ML-HSE06 gives the monoclinic CdTcO4(11-1) surface (space group C2/c, monoclinic) (from the bulk band edges) an ionization energy of 6.7 eV.
ML-RPBE gives the (10-17) surface of Y2Li2N3 (space group R-3m) an O adsorption energy (RPBE) of -0.1 eV.
ML-r2SCAN+rVV10 with HSE06 band edges predicts that lanthanum oxyorthosilicate (100) [P21/c] on top of magnesium selenide (100) [Fm-3m] has a valence band offset of La2SiO5 with respect to MgSe of -2.6 eV.
ML-r2SCAN predicts that triclinic Na3Hf7Zn7Cu7P15 (space group P1, triclinic) has a shear elastic modulus of 51 GPa.
ML-r2SCAN with HSE06 band edges predicts that a Cu antisite on the Nb site (Cu(Nb)) in orthorhombic Cu3NbTe2S2 (space group Cmm2, orthorhombic) (remark: further charges may be stable) has an E(0/+) - E_VBM of 0.3 eV.
ML-HSE06 predicts that amorphous AsTeSe (atomic ratio As:Te:Se = 24:20:56) (remark: a learned potential made the glass) has an estimated band gap excluding tail states of 1.8 eV.
ML-r2SCAN+rVV10 predicts that the monoclinic Na5Hg10In4GaTe20(102) surface (space group P21, monoclinic) has an ionization energy of 5.2 eV.
ML-HSE06 predicts that monoclinic Cs23GaTh12Se36 (space group Cm, monoclinic) has an estimated E_g of 2.3 eV.
ML-r2SCAN gives the crystalline Hf3AlC4/a-HfSiO4 interface, interfacial oxygen 2 nm⁻² (remark: a learned potential made the glass; this method failed a lab check) an effective gate work function φ_m,eff of 3.8 eV.
ML-r2SCAN gives monoclinic Sr2MgTeO6 (space group C2/m, monoclinic) an E_f of -2.6 eV per atom.
ML-r2SCAN with hybrid band edges predicts that amorphous Ti0.8Ca0.2O1.8 on 4H-SiC (remark: a learned potential made the glass; this method failed a lab check) has a conduction band offset of Ti0.8Ca0.2O1.8 with respect to 4H-SiC of -0.4 eV.
ML-r2SCAN gives Ba2MgC6O6N6 (space group R-3) an E_f of -1.4 eV per atom.